Machine-learning estimates, not calculations

surrogate r2SCAN+rVV10 run on film of cubic PbF2(110) on orthorhombic Sr2Nb2O7(010) finished: work of separation = 0.99 J/m²
surrogate r2SCAN+rVV10 run on film of hexagonal TiB2(10-12) on cubic Cr(100) finished: work of separation = 5.02 J/m²
surrogate r2SCAN+rVV10 run on film of hexagonal SrPd5(11-21) on rhombohedral Bi(0001) finished: work of separation = 1.67 J/m²
surrogate r2SCAN+rVV10 run on CuPd(110) on a FeB-type ZrSi(111) substrate (remark: this method has passed no lab check, and failed one on pairs that react) finished: work of separation = 3.45 J/m²
surrogate r2SCAN+rVV10 run on film of tetragonal Hf2Ge(101) on cubic V(111) finished: work of separation = 3.95 J/m²
surrogate r2SCAN+rVV10 run on film of monoclinic Pt3Si(10-1) on orthorhombic CaAg(001) finished: work of separation = 2.66 J/m²
surrogate r2SCAN+rVV10 run on Cr(110) on SrMoO3(110) (cubic perovskite structure) (remark: this method has passed no lab check, and failed one on pairs that react) finished: work of separation = 2.84 J/m²
surrogate r2SCAN+rVV10 run on P-6m2 WN(10-10) on Fm-3m Co2FeAl(111) finished: work of separation = 3.3 J/m²
surrogate r2SCAN+rVV10 run on film of hexagonal Pd2Si(10-10) on rhombohedral NaScO2(0001) (remark: this method failed a lab check: work of separation) finished: work of separation = 0.76 J/m²
surrogate r2SCAN+rVV10 run on film of tetragonal VNi3(101) on cubic DyH2(111) finished: work of separation = 3.14 J/m²
surrogate r2SCAN+rVV10 run on film of tetragonal BaSrTi2O6(100) [perovskite (110)] on orthorhombic CaTiO3(001) finished: work of separation = 1.33 J/m²
surrogate r2SCAN+rVV10 run on film of hexagonal MoC(11-20) on rhombohedral As(0001) finished: work of separation = 1.65 J/m²
surrogate r2SCAN+rVV10 run on film of orthorhombic Cr3C2(001) on monoclinic Y2MoO6(100) (remark: this method failed a lab check: work of separation) finished: work of separation = 2.29 J/m²
surrogate r2SCAN+rVV10 run on film of hexagonal Re(10-10) on cubic Rh2P(111) finished: work of separation = 3.61 J/m²
surrogate r2SCAN+rVV10 run on AgMg(110) on a Zr-terminated 211 MAX-type Zr2SnC(0001) substrate (remark: this method has passed no lab check, and failed one on pairs that react) finished: work of separation = 2.72 J/m²
surrogate r2SCAN+rVV10 run on P213 CoSi(110) on Pm-3m NbIr3(110) finished: work of separation = 4.7 J/m²
surrogate r2SCAN+rVV10 run on film of cubic ScS(100) on tetragonal AuI(001) (remark: this method failed a lab check: work of separation) finished: work of separation = 0.44 J/m²
surrogate r2SCAN+rVV10 run on film of tetragonal TaNi2(110) on cubic ScN(100) (remark: this method failed a lab check: work of separation) finished: work of separation = 2.32 J/m²
surrogate r2SCAN+rVV10 run on film of orthorhombic CsCuO(110) on monoclinic HgCdO2(010) finished: work of separation = 0.48 J/m²
surrogate r2SCAN+rVV10 run on Os(0001) on a CuAl2-type W2B(101) substrate (remark: this method has passed no lab check, and failed one on pairs that react) finished: work of separation = 5.68 J/m²
surrogate r2SCAN+rVV10 run on film of tetragonal CaZnF4(001) on TiO2(100) [P42/mnm] finished: work of separation = 0.95 J/m²
surrogate r2SCAN+rVV10 run on film of cubic Ag(111) on tetragonal Pt2Si(101) finished: work of separation = 2.29 J/m²
surrogate r2SCAN+rVV10 run on film of cubic CoSi2(110) on trigonal SnSe2(0001) (remark: this method failed a lab check: work of separation) finished: work of separation = 1.24 J/m²
surrogate r2SCAN+rVV10 run on film of tetragonal Nb21S8(100) on tetragonal In(001) finished: work of separation = 2.24 J/m²